Q: What does ML-DFT (r2SCAN) give for Ca6Mg7 (R-3m)?
A: The shear modulus μ is 15 GPa.

Q: What does ML-r2SCAN+rVV10 give for a film of cubic tin telluride (100) on cubic gallium antimonide (110) (remark: this method failed a lab check)?
A: The interface separation energy is 0.5 J/m2.

Q: What does ML-r2SCAN+rVV10 with HSE06 band edges give for a cubic niobium(110) contact to cubic lithium bromide (100) (remark: this method failed a lab check)?
A: The n-type Schottky barrier height is 2.1 eV.

Q: What does ML-r2SCAN+rVV10 with HSE06 band edges give for Fm-3m Au(111) on P21/c Ag2SiS3(001) (remark: this method failed a lab check)?
A: The n-type Schottky barrier height is 1.4 eV.